The following values are all machine-learning estimates of the named functional's results, rather than calculations or measurements. Some random noise has been added.

ML-estimated HSE06 defect-pair binding energy (all species neutral, positive for attraction) for a defect pair in monolayer MoTe2 with one F atom adsorbed on the sheet next to Ge substituting for Te: about 2.74 eV.
Question: For Mn at an interstitial site adjacent to an interstitial Cl atom in BAs, what is the binding energy (energy released when two neutral defects form a neutral pair) in ML-estimated HSE06? Answer: about 1.47 eV.
When the interface between Au(111) and Ta-ended Ta2N(0001) (ε-Fe2N structure) containing 7.3e14 F atoms per square centimetre (remark: this method has passed no lab check, and failed one on pairs that react) is treated with ML-estimated r2SCAN+rVV10, the relaxed separation work (lower of the values for leaving the impurity on the film or on the substrate) is 1.49 J/m2.
Modelling one Ni atom in an interstitial position at the interface between Rh3Se8 and Si(001) (remark: an idealized interface) with ML-estimated r2SCAN, one finds that the segregation energy per dopant atom is -0.9 eV.
Next is the Zr interstitial at the amorphous Hf0.6Mg0.4O1.6/Si(001) interface (remark: an idealized interface; a learned potential made the glass), where ML-estimated r2SCAN puts the dopant segregation energy (positive if the dopant prefers the semiconductor interior to every interface site) at about -1.7 eV.
Q: What is the ML-estimated HSE06 pair binding energy (neutral charge states, negative if unbound) for a substitutional Sn atom and interstitial F side by side in Ge? A: about 0.55 eV.
Modelling one Li atom in place of a host Ge atom paired with the Hf interstitial at nearest-neighbour distance in SiGe, ordered as zinc blende (the real alloy is random) with ML-estimated HSE06, one finds that the pair binding energy (neutral charge states, negative if unbound) is 3.1 eV.
Here the relaxed separation energy per unit area for TiN(001) deposited over 6.5 atoms/nm² of Mn on MoB(112) (α-MoB structure) (remark: not checked against measurements) is given by ML-estimated r2SCAN as about 2.40 J/m2.
Turning to Zn occupying one Si site at the interface that Si(001) forms with Ta2Si (remark: an idealized interface), the ML-estimated r2SCAN bulk-to-interface transfer energy (dopant energy at the best interface site minus that in the semiconductor) amounts to about -1.8 eV.
Based on ML-estimated r2SCAN, the segregation energy (dopant energy at the best interface site minus that inside the semiconductor) for a single Te atom replacing Ge at the interface that Ge(001) forms with Ir (fcc) (remark: an idealized interface) is estimated at -1.98 eV.
We consider the Au interstitial with the Cu-on-Ga substitution as its nearest neighbour in β-Ga2O3 (remark: all defects neutral), for which the ML-estimated HSE06 defect-pair binding energy is 1.7 eV.
The defect-defect binding energy that ML-estimated HSE06 assigns to a single Fe interstitial with Ag on the Si sublattice as its nearest neighbour in silicon (remark: all defects neutral) is 1.74 eV.
